* amorphous Si0.19Te0.3Se0.51: ML-DFT-r2SCAN (remark: a learned potential made the glass) static dielectric constant ε_0 11